Surrogate-model predictions

Crystal; Space group; System; Theory; Result
4H-SiC; P63mc, #186; defect pair of a manganese interstitial defect and carbon-site boron (Mn_i–B_C); ML-HSE06; binding energy of the complex (neutral pair from neutral constituents, > 0 is attractive) 2.67 eV
HfO2; Pca21; Li on Hf's site next to Sr on Hf's site; surrogate HSE06; binding energy of the complex (neutral pair from neutral constituents, > 0 is attractive) 1.7 eV
C; Fd-3m; Cl on C's site next to Pt on C's site; ML-estimated HSE06; binding energy of the complex ((Cl_C-Pt_C)^- from Cl_C^0 + Pt_C^-, > 0 is attractive) 4.73 eV
tetragonal ZrO2; -; tantalum diffusing interstitially, 2+ charge state; ML-predicted HSE06; migration barrier 1.94 eV
α-quartz SiO2; -; defect pair of oxygen-site selenium and silicon-site silver (Se_O–Ag_Si); ML-estimated HSE06; binding energy of the complex ((Ag_Si-Se_O)^2+ from Ag_Si^+ + Se_O^+, > 0 is attractive) 5.96 eV
Si; -; Va_Si-mediated Na_Si diffusion, 1+ charge state; ML-predicted HSE06; migration barrier 1.95 eV
theta-Al2O3; -; defect pair of aluminum-site zirconium and aluminum-site silicon (Zr_Al–Si_Al); ML-HSE06; binding energy of the complex ((Si_Al-Zr_Al)^2- from Si_Al^- + Zr_Al^-, > 0 is attractive) 0.88 eV
cubic In2O3; -; defect pair of a carbon interstitial defect and a vacant oxygen site (C_i–Va_O); ML-HSE06; binding energy of the complex ((Va_O-C_i)^0 from Va_O^+ + C_i^0 + e⁻, > 0 is attractive) 1.68 eV